# ML estimates for possibly hypothetical materials (not first-principles results)

We ran ML-r2SCAN+U on the cobalt–bismuth anti-site defect pair in CoBi2O4 (No. 227) (charge: 0) and found that its E_f (close antisite pair) is 1.46 eV.
We ran ML-r2SCAN meta-GGA on the tin–zinc anti-site defect pair in YZnSn (No. 194) (charge: 0) and found that its E_f (close antisite pair) is 1.33 eV.
When the hydrogen–nitrogen anti-site defect pair in C30H37NO6 (No. 1) (charge: 0) is calculated with ML-r2SCAN meta-GGA, the E_f (close antisite pair) is 0.93 eV.
We ran ML-r2SCAN meta-GGA on the aluminum–zinc anti-site defect pair in Zn4Al6O13 (No. 217) (charge: 0) and found that its E_f (close antisite pair) is 1.18 eV.
We ran ML-r2SCAN+rVV10 on the gallium–lanthanum anti-site defect pair in La3GaAs4 (No. 215) (charge: 0) and found that its E_f (close antisite pair) is 2.65 eV.
We ran ML-r2SCAN meta-GGA on the nitrogen–oxygen anti-site defect pair in Gd3ONSe2 (No. 12) (charge: 0) and found that its E_f (close antisite pair) is 0.27 eV.
When the gallium–yttrium anti-site defect pair in Y5Ga3 (No. 140) (charge: 0) is calculated with ML-r2SCAN meta-GGA, the E_f (close antisite pair) is 2.56 eV.
When Mn and Pd on each other's sites in PdMn2Sn4 (Fd-3m) (charge: 0) is calculated with ML-r2SCAN+rVV10, the E_f (close antisite pair) is 0.29 eV.
We ran ML-r2SCAN meta-GGA on the aluminum–silicon anti-site defect pair in Co3Al2Si3 (No. 2) (charge: 0) and found that its E_f (close antisite pair) is 0.03 eV.
When the indium–scandium anti-site defect pair in PrScIn4 (No. 63) (charge: 0) is calculated with ML-r2SCAN meta-GGA, the E_f (close antisite pair) is 1.17 eV.
When P and K on each other's sites in KPa2ScP4 (R-3m) (charge: 0) is calculated with ML-r2SCAN+rVV10, the E_f (close antisite pair) is 4.41 eV.
We ran ML-r2SCAN+rVV10 on Cd and Se on each other's sites in Ca4CdSe5 (R3m) (charge: 0) and found that its E_f (close antisite pair) is 4.29 eV.
When Pt and Mn on each other's sites in MnPtAs (P-6m2) (charge: 0) is calculated with ML-r2SCAN meta-GGA, the E_f (close antisite pair) is 0.99 eV.
When the hafnium–zirconium anti-site defect pair in ordered Hf0.5Zr0.5O2 (No. 2) (charge: 0) is calculated with ML-r2SCAN meta-GGA, the E_f (close antisite pair) is 0.02 eV.
We ran ML-r2SCAN meta-GGA on Al and Mg on each other's sites in SrMgRhAl3 (Pmma) (charge: 0) and found that its E_f (close antisite pair) is 0.56 eV.
We ran ML-r2SCAN meta-GGA on the magnesium–strontium anti-site defect pair in SrMg3FeGe4 (No. 221) (charge: 0) and found that its E_f (close antisite pair) is 1.09 eV.